# A fitted model's guesses for possibly hypothetical materials (not calculations)

non-crystalline gallium scandium oxynitride (Sc/(Ga+Sc) = 0.4, N/(N+O) = 0.29)
functional: ML-HSE06 hybrid DFT
remark: a learned potential made the glass
estimated band gap (tail states included): 3.54 eV

AlAs/In0.3125Al0.5Ga0.1875As interface grown on In0.25Al0.75As(001)
functional: ML-HSE06+SOC
remark: this method failed a lab check
hole barrier from the first layer into the second layer: -0.24 eV

Zr2Ge2AsTe (P4mm)
functional: ML-r2SCAN+rVV10
incompressibility: 105 GPa

tetragonal CdCuAgSiTe4 (I-4), substitutional palladium on the silver site, defect formation energy minimized over growth conditions
functional: ML-r2SCAN+rVV10 with HSE06 band edges
remark: further charges may be stable
formation energy for EF in the middle of the band gap: 1.22 eV

trigonal Nb6N (niobium nitride) (P-3m1), (11-23) surface plane
functional: ML-r2SCAN meta-GGA
γ_surf: 2.39 J/m^2

rhombohedral intermetallic La3Sc2 (R-3), neutral scandium vacancy, Sc-rich growth conditions
functional: ML-r2SCAN meta-GGA
formation energy: 1.20 eV

La8Al (I4/mmm)
functional: ML-r2SCAN meta-GGA
mean linear CTE at 300 K: 13.3 10⁻⁶/K

triclinic C10H18Co2N4O10 (P-1)
functional: ML-r2SCAN+rVV10
average electron effective mass: 14.9 mₑ

Ba2Mg3Ru2 (C2/m)
functional: ML-r2SCAN meta-GGA
incompressibility: 36.5 GPa

Ba7In3O2 (Cmmm)
functional: ML-r2SCAN+rVV10
incompressibility: 33.2 GPa

trigonal LaTaNi2Si2 (lanthanum tantalum nickel silicide) (P-3m1), (11-21) surface plane
functional: ML-r2SCAN meta-GGA
γ_surf: 1.65 J/m^2

cubic Mg (Fm-3m), Au in dilute solid solution
functional: ML-r2SCAN meta-GGA
heat of solution with respect to the pure elemental solute: -1.02 eV